Surrogate-model predictions

Formula, Functional, Remark, Result
SrTe (100) [Fm-3m]/La2O3 (0001) [P-3m1] interface, ML-estimated r2SCAN+rVV10, -, work of separation (WoS) 0.74 J m-2
W2C (101) [Pbcn]/Lu (0001) [P63/mmc] interface, ML-estimated r2SCAN+rVV10, -, work of separation (WoS) 4.56 J m-2
Ti3AlC (100) [Pm-3m]/AgIn5Se8 (001) [P-42m] interface, ML-estimated r2SCAN+rVV10, this method failed a lab check: work of separation, work of separation (WoS) 2.65 J m-2
Fm-3m LuS(100) on Pmc21 AlInN2(010) [wurtzite (10-10)], ML-estimated r2SCAN+rVV10, this method failed a lab check: work of separation, work of separation (WoS) 2.04 J m-2
I4/mmm ZrH2(101) on Fm-3m LaSe(100), ML-estimated r2SCAN+rVV10, -, work of separation (WoS) 1.1 J m-2
MoSi2 (001) [I4/mmm]/NbP (101) [I41md] interface, ML-estimated r2SCAN+rVV10, -, work of separation (WoS) 3.05 J m-2
Im-3m Na(111) on Pm-3m HoHg(111), ML-estimated r2SCAN+rVV10, -, work of separation (WoS) 1.15 J m-2
Zr (0001)/δ-MoN-type MoN (0001) stack, ML-estimated r2SCAN+rVV10, "this method has passed no lab check, and failed one on pairs that react", interfacial cleavage energy 5.24 J m-2
SrNb4O6 (001) [P4/mmm]/CsPbBr3 (010) [Pnma] interface, ML-estimated r2SCAN+rVV10, this method failed a lab check: work of separation, work of separation (WoS) 0.96 J m-2
RuB2 (110) [Pmmn]/NbAu2 (11-20) [P6/mmm] interface, ML-estimated r2SCAN+rVV10, -, work of separation (WoS) 4.18 J m-2
Ta2Te3 (20-1) [C2/m]/SrCu2O2 (100) [I41/amd] interface, ML-estimated r2SCAN+rVV10, this method failed a lab check: work of separation, work of separation (WoS) 0.75 J m-2
Cr3C2 (001) [Pnma]/PbSe (100) [Fm-3m] interface, ML-estimated r2SCAN+rVV10, this method failed a lab check: work of separation, work of separation (WoS) 2.23 J m-2
ZrRu (100) [Pm-3m]/Pt (110) [Fm-3m] interface, ML-estimated r2SCAN+rVV10, -, work of separation (WoS) 5.87 J m-2
Cu3Au (111)/rutile-type OsO2 (110) stack, ML-estimated r2SCAN+rVV10, "this method has passed no lab check, and failed one on pairs that react", interfacial cleavage energy 1.71 J m-2
Ce(001) on LaScO3(001) (orthorhombic perovskite structure), ML-estimated r2SCAN+rVV10, this method failed a lab check: a work of adhesion's change between two substrates, interfacial cleavage energy 1.71 J m-2
WC (10-11) [P-6m2]/TaO2 (100) [P42/mnm] interface, ML-estimated r2SCAN+rVV10, -, work of separation (WoS) 3.05 J m-2
Ni (111)/rock salt-type NbC (001) stack, ML-estimated r2SCAN+rVV10, "this method has passed no lab check, and failed one on pairs that react", interfacial cleavage energy 3.14 J m-2
Ti3InN (111) [Pm-3m]/Ti5Si3 (10-10) [P63/mcm] interface, ML-estimated r2SCAN+rVV10, -, work of separation (WoS) 3.7 J m-2
Fm-3m Pb(110) on Fm-3m Rb2SnCl6(110), ML-estimated r2SCAN+rVV10, this method failed a lab check: work of separation, work of separation (WoS) 0.25 J m-2
P4/mmm CoPt(001) on P63/mmc Na3As(0001), ML-estimated r2SCAN+rVV10, this method failed a lab check: work of separation, work of separation (WoS) 1.93 J m-2
Fm-3m ScSe(100) on Cmcm NiB(111), ML-estimated r2SCAN+rVV10, -, work of separation (WoS) 1.89 J m-2
Fe (110) [Im-3m]/Ta2GaC (0001) [P63/mmc] interface, ML-estimated r2SCAN+rVV10, -, work of separation (WoS) 5.31 J m-2
C (0001) [P63/mmc]/ScAuSn (110) [F-43m] interface, ML-estimated r2SCAN+rVV10, this method failed a lab check: work of separation, work of separation (WoS) 0.46 J m-2
Hf3Al3C5 (0001) [P63/mmc]/PtTe2 (0001) [P-3m1] interface, ML-estimated r2SCAN+rVV10, -, work of separation (WoS) 1.53 J m-2